# Approximate values from a learned model (not calculations)

MgRuIrSb in F-43m by ML-r2SCAN → R(650 nm) 49.2 %
Al2CTe in No. 122, evaluated at temperature T = 300 K by ML-r2SCAN+rVV10 → phononic part of the thermal conductivity 21.6 W m⁻¹ K⁻¹
ZrPd9Co2 in No. 123 by ML-r2SCAN → λ × ρ0 15.4 ×10⁻¹⁶ Ω m²
CdGaFeS4 in I-4 by ML-r2SCAN → basal-plane hole effective mass 2.77 m_0
SrGd12O19 in No. 194 by ML-r2SCAN → bulk modulus 130 GPa
AlGa2Sb3 in No. 9 by ML-r2SCAN and r2SCAN+rVV10 → electronic zero-frequency reflectivity R(0) 0.325
Zr2RhAl3 in No. 123 by ML-r2SCAN → interband imaginary permittivity ε″ at 2 eV 18.3
ZrCu4Si2 in No. 136 by ML-r2SCAN → interband imaginary permittivity ε″ at 1.5 eV 19.2
YLuO3 in Cmmm, (110) surface by ML-r2SCAN → isotropic surface stress f (tensile positive) 0.29 N/m
CaNi2TeO6 in No. 146 by ML-r2SCAN → energy separation ΔE to the next valence band 0.008 eV
YSeBr in Pnma by ML-HSE06 → estimated minimum direct band gap with spin-orbit coupling 3.30 eV
SrCuHg2F8 in No. 65 by ML-r2SCAN → DOS effective mass md* of the conduction band 1.54 m_0
Bi2MgGeO6 in R3 by ML-r2SCAN → peak electromechanical coupling k² of the shear thickness mode 59.1 %
C5H9ClO6Sb2As in P-1 by ML-r2SCAN with spin–orbit coupling → k-linear spin-splitting coefficient of the valence band 0.0000 eV Å
Zr2Co2Sn9Ir3Ru in R-3m by ML-r2SCAN → minimum plasma frequency 1.81 eV
Cmc21 Bi2SiO5(110) on Pm-3m BaSnO3(110) by ML-r2SCAN+rVV10 with HSE06 band edges → ΔEc (Bi2SiO5 relative to BaSnO3) 1.90 eV
Ni5P6TiO24 in R3 by ML-r2SCAN+U → stiffness coefficient c33 172 GPa
La2YHfNi3Pt in No. 38 by ML-r2SCAN → Young's modulus 70 GPa
Fm-3m ErAs(100) on P6/mmm La10Si8O3(10-10) by ML-r2SCAN+rVV10 → shortest nearest-neighbour distance across the interface 2.63 angstrom
Sc2ZrAl6 in No. 191 by ML-r2SCAN → θ_Debye 596 K
SrSiAs2 in No. 122 by ML-r2SCAN → electronic part of the polarisability (αel) 18.0 Å³ per formula unit
LaMg6Cu3Pb12O31 in No. 165 by ML-r2SCAN+U shifted to the HSE06 gap → refractive index at 589 nm 2.39
La4Pd12P in I4mm by ML-r2SCAN → density of electronic states at εF 0.219 per eV per atom
Rh6ZnSn4 in No. 187 by ML-r2SCAN → cell volume per atom 17.1 Å³/atom
NbBO4(110)/CuBr(110) heterointerface by ML-r2SCAN+rVV10 with HSE06 band edges → ΔEc (NbBO4 relative to CuBr) -0.94 eV
Ta3SF4Cl3 in No. 156 by ML-r2SCAN+rVV10 shifted to the HSE06 gap → absorption coefficient at 589 nm from direct transitions 2.2 per μm
InAs/GaSb0.6875As0.3125 heterojunction grown on GaSb(001) by ML-HSE06 with spin–orbit coupling → estimated bandgap of GaAs0.3125Sb0.6875 0.335 eV
SeSb in No. 14 by ML-r2SCAN and r2SCAN+rVV10 → ε0 − ε∞ 12.6
La4CPbSb in No. 63 by ML-r2SCAN+rVV10 → cohesive energy with SOC 4.98 eV/atom
SrCrCuSb2 in No. 119 by ML-r2SCAN → rms electron group velocity at EF 5.14 ×10⁵ m/s
Y5Se2S2 in No. 2 by ML-r2SCAN+rVV10 → R(650 nm) 58.5 %
CrNi9Ga2 in No. 123 by ML-r2SCAN → interband imaginary permittivity ε″ at 2 eV 27.5